# Values estimated by a neural network (not simulated directly)

Q: What does ML-HSE06 give for Hf12Cr8Bi3Te9Mo2Se6 (space group P1, triclinic)?
A: The predicted band gap is 0.00 eV.

Task: estimate the ML-HSE06 result for Sn2O3 (space group Cc, monoclinic).
Answer: predicted band gap 2.39 eV

Q: What does ML-G0W0 with spin-orbit coupling give for Ra4Ta2O9 (space group P63/m)?
A: The predicted band gap is 5.80 eV.

Task: estimate the ML-HSE06 result for Y3CrO6 (space group Cmc21, orthorhombic).
Answer: predicted band gap 3.56 eV

Task: estimate the ML-HSE06 result for CsCaF3 (space group R-3m, rhombohedral).
Answer: predicted band gap 8.78 eV

Q: What does ML-HSE06 give for BaMo6O10 (space group Pnma, orthorhombic)?
A: The predicted band gap is 0.99 eV.

Q: What does ML-HSE06 give for Sc2Hf2O7 (space group Fd-3m, cubic)?
A: The predicted band gap is 4.03 eV.

Task: estimate the ML-HSE06 result for Ag2InAlSe2S2 (space group C2).
Answer: predicted band gap 1.83 eV

Task: estimate the ML-HSE06 result for MgSe (space group I4/mmm, tetragonal).
Answer: predicted band gap 2.32 eV

Task: estimate the ML-HSE06 result for TiTeS (space group F-43m, cubic).
Answer: predicted band gap 0.00 eV

Q: What does ML-HSE06 give for BaLa12Zr2TcO24 (space group R-3, rhombohedral)?
A: The predicted band gap is 2.57 eV.

Q: What does ML-HSE06 give for C5H5N5O (space group P21/c, monoclinic)?
A: The predicted band gap is 3.94 eV.